Estimates, from a fitted model

Each compound, then its ML-estimated highest phonon frequency ω_max [wavenumbers]
Ga2Co0.1Ni0.9O4 740
Ag4P2CO 1100
Al4Er5 310
Zn0.88Cu0.12Fe2O4 660
Li2NaAlF6 690
BaGd2Ge2 180
Cs0.92H0.08SCN 2400
Tb3Ba4YbO10 630
Nb2S3 430
TbGaSb2 180
BaS3N 1100
Hg1.5Cd0.5BaTe3 [No. 9] 170
Hf3S2 320
GaCo3Tl2O8 640
In2GeS4 360
GdRb6Se3Br18Cl3 260